{"compound": "Zr6S2B (001) surface", "space_group": "P21/c, No. 14", "method": "ML-DFT (r2SCAN)", "work function [eV]": 3.45}